Surrogate-model predictions for possibly hypothetical materials.

[ML-r²SCAN+rVV10] cubic HfW2 (110) on top of hexagonal BaNiO3 (10-10) (remark: this method failed a lab check): work of separation (WoS) = 4.53 J m-2
[ML-r²SCAN+rVV10] CsCl-type YbPd (111) on top of MAX-phase Ti2AlN (0001) (remark: this method failed a lab check): work of separation (WoS) = 3.61 J m-2
[ML-r²SCAN+rVV10] hexagonal Mo2GaC (0001) on top of antifluorite Mg2Si (111) (remark: this method failed a lab check): work of separation (WoS) = 2.56 J m-2
[ML-r²SCAN+rVV10] hexagonal GaN (10-10) on top of cubic CaO (100) (remark: this method failed a lab check): work of separation (WoS) = 1.09 J m-2
[ML-r²SCAN+rVV10] cubic ZrB12 (111) on top of orthorhombic BiTi8O7 (010) (remark: this method failed a lab check): work of separation (WoS) = 3.56 J m-2
[ML-r²SCAN+rVV10] monoclinic AlGa3N4 (010) [wurtzite (11-20)] on top of orthorhombic BaSiO3 (001) (remark: this method failed a lab check): work of separation (WoS) = 1.17 J m-2
[ML-r²SCAN+rVV10] P63/mmc Co(0001) on P-6m2 ZrTe(11-20) (remark: this method failed a lab check): work of separation (WoS) = 2.54 J m-2
[ML-r²SCAN+rVV10] tetragonal NbP (001) on top of orthorhombic Sb2Se3 (100), fit 2 (remark: this method failed a lab check): work of separation (WoS) = 2.66 J m-2
[ML-r²SCAN+rVV10] cubic SrZrO3 (110) on top of orthorhombic NiGe (101) (remark: this method failed a lab check): work of separation (WoS) = 1.39 J m-2
[ML-r²SCAN+rVV10] R-3m NaHF2(01-12) on P21/m HfSe3(001) (remark: this method failed a lab check): work of separation (WoS) = 0.21 J m-2
[ML-r²SCAN+rVV10] Fm-3m NiSi2(111) on Pc Ag2ZnSiS4(010) (remark: this method failed a lab check): work of separation (WoS) = 0.76 J m-2
[ML-r²SCAN+rVV10] cubic AlP (100) on top of tetragonal CuInSe2 (101) (remark: this method failed a lab check): work of separation (WoS) = 1.56 J m-2
[ML-r²SCAN+rVV10] cubic Mo3Si (111) on top of cubic AuZn (110) (remark: this method failed a lab check): work of separation (WoS) = 3.52 J m-2
[ML-r²SCAN+rVV10] P42/mnm MnF2(100) on Fd-3m ZnGa2O4(111) (remark: this method failed a lab check): work of separation (WoS) = 1.19 J m-2
[ML-r²SCAN+rVV10] rhombohedral InSe (0001) on top of rhombohedral NaBiO3 (0001) (remark: this method failed a lab check): work of separation (WoS) = 0.22 J m-2
[ML-r²SCAN+rVV10] cubic ScPt3 (111) on top of zircon-type TbAsO4 (100) (remark: this method failed a lab check): work of separation (WoS) = 1.32 J m-2
[ML-r²SCAN+rVV10] cubic YP (100) on top of cubic GaAs (100), fit 2 (remark: this method failed a lab check): work of separation (WoS) = 1.09 J m-2
[ML-r²SCAN+rVV10] orthorhombic LaAsTe (101) on top of rhombohedral Ba3As2O8 (0001) (remark: this method failed a lab check): work of separation (WoS) = 0.56 J m-2
[ML-r²SCAN+rVV10] cubic TiIr3 (100) on top of Heusler Co2MnGe (100) (remark: this method failed a lab check): work of separation (WoS) = 6.05 J m-2
[ML-r²SCAN+rVV10] P6/mmm TaB2(10-11) on Pm-3m FeCo(110) (remark: this method failed a lab check): work of separation (WoS) = 3.95 J m-2
[ML-r²SCAN+rVV10] orthorhombic Pd3B (110) on top of rhombohedral CaGa2As2 (10-14) (remark: this method failed a lab check): work of separation (WoS) = 2.03 J m-2
[ML-r²SCAN+rVV10] Pnma LaScO3(100) on P6/mmm YbSi2(11-21), fit 2 (remark: this method failed a lab check): work of separation (WoS) = 1.41 J m-2
[ML-r²SCAN+rVV10] rhombohedral RbTbSe2 (0001) on top of orthorhombic PbZrO3 (100), fit 3 (remark: this method failed a lab check): work of separation (WoS) = 0.73 J m-2
[ML-r²SCAN+rVV10] I4/m Nb5Se4(100) on P21/c Ag2SiS3(001) (remark: this method failed a lab check): work of separation (WoS) = 0.45 J m-2